A substitutional magnesium impurity at the gallium site (MgGa) in Sr₂GaSiP [P2₁/m] was studied in ML-r2SCAN+rVV10 with HSE06 band edges (remark: further charges may be stable), where its (0/1−) charge transition level above the VBM equals 0.01 eV.